# Values estimated by a neural network for known or invented materials (not calculations)

Task: estimate the ML-r²SCAN result for tetragonal Be21Ca5Pt10Y3 [I-4m2].
Answer: reflectance (λ = 450 nm) 47 %

Q: What does ML-r2SCAN+rVV10 give for orthorhombic AgAs4BaBiRe6Ta16 [Amm2]?
A: The reflectance (λ = 450 nm) is 50 %.

Task: estimate the ML-r²SCAN result for tetragonal AlCTi3 [P4/mbm].
Answer: reflectance (λ = 450 nm) 52 %

Task: estimate the ML-r2SCAN+rVV10 result for tetragonal Bi8Cu3In6Sn4 [I4/m].
Answer: reflectance (λ = 450 nm) 74 %

Task: estimate the ML-r²SCAN result for rhombohedral Mg2Rh3Si [R-3m].
Answer: reflectance (λ = 450 nm) 59 %

Task: estimate the ML-r2SCAN+rVV10 result for hexagonal In2SbSiSr2 [P-6m2].
Answer: reflectance (λ = 450 nm) 47 %

Q: What does ML-r²SCAN give for rhombohedral AuCa12MgNi2 [R-3m]?
A: The reflectance (λ = 450 nm) is 60 %.

Task: estimate the ML-r²SCAN result for orthorhombic Al4Au6Pd5Sn [C222_1].
Answer: reflectance (λ = 450 nm) 52 %

Q: What does ML-r²SCAN give for rhombohedral Au2BaMg [R-3m]?
A: The reflectance (λ = 450 nm) is 49 %.

Q: What does ML-r²SCAN give for tetragonal Fe2GeNPd [P4/mmm]?
A: The reflectance (λ = 450 nm) is 48 %.

Q: What does ML-r²SCAN give for rhombohedral Co3Cu3Ni3S8Te4 [R3m]?
A: The reflectance (λ = 450 nm) is 47 %.

Task: estimate the ML-r²SCAN result for ZrRh6P4 [P-6m2].
Answer: reflectance (λ = 450 nm) 49 %

Task: estimate the ML-r2SCAN+rVV10 result for rhombohedral RhSe8Ti4 [R-3m].
Answer: reflectance (λ = 450 nm) 34 %

Task: estimate the ML-r²SCAN result for rhombohedral CaGaMgNi [R3m].
Answer: reflectance (λ = 450 nm) 49 %

Task: estimate the ML-r²SCAN result for trigonal Ag3Au2In [P-3m1].
Answer: reflectance (λ = 450 nm) 66 %

Task: estimate the ML-r²SCAN result for orthorhombic CoInMo2Nb4 [Pmmm].
Answer: reflectance (λ = 450 nm) 58 %